Surrogate-model predictions for known or invented materials (not calculations)

With ML-DFT (r2SCAN), we obtain for crystalline Ru3Ta on amorphous ZrO2 (remark: a learned potential made the glass; this method failed a lab check) an effective metal work function of 4.16 eV.
With ML-DFT (r2SCAN), we obtain for hexagonal Na3As in #194 a hole mass of 1.86 mₑ.
With ML-DFT (r2SCAN), we obtain for orthorhombic Mn2Fe2Mo5 in #66 a compression modulus of 189 GPa.
Calculations on orthorhombic ordered LiAl1.75In0.25GaTe2As2 in #26 with ML-DFT (r2SCAN) yield a compression modulus of 46.5 GPa.
With ML-HSE06+SOC, we obtain for a MgTe/ZnS0.6875Te0.3125 heterostructure, coherently strained to (001)-oriented ZnSe (remark: this method failed a lab check) a band offset CBM(ZnS0.6875Te0.3125) − CBM(MgTe) of -0.29 eV.
Calculations on Sr5LaZn2 in I4/mcm with ML-DFT (r2SCAN) yield a modulus of elasticity in shear of 9.4 GPa.
With ML-DFT (r2SCAN), we obtain for cubic LaTi in #221 a plasma frequency ωp of 3.88 eV.
Calculations on neutral V_Te in cubic Ag3TaTe4 in #215 (at the Te-rich extreme) with ML-hybrid DFT (HSE06) yield a formation energy of 2.81 eV.